Surrogate-model predictions

[estimated HSE06] bixbyite Y2O3, Sr–Mn defect pair (Sr_Y–Mn_i): association energy (positive = bound) for Sr_Y′ + Mn_i•• → (Sr_Y-Mn_i)• = 0.81 eV
[surrogate HSE06] diamond cubic Si (space group Fd-3m), N–Mn defect pair (N_Si–Mn_i): association energy (positive = bound) for neutral defects = 2.29 eV
[surrogate HSE06] α-Al2O3, Be–O defect pair (Be_Al–O_i): association energy (positive = bound) for Be_Al′ + O_i• → (Be_Al-O_i)× = 1.55 eV
[surrogate HSE06] HfZrO4 (space group Pc), C on O's site next to Ca on Hf's site, an ordered alloy (remark: shallow levels aren't counted): transition level (+4/+2) below Ec = 2.7 eV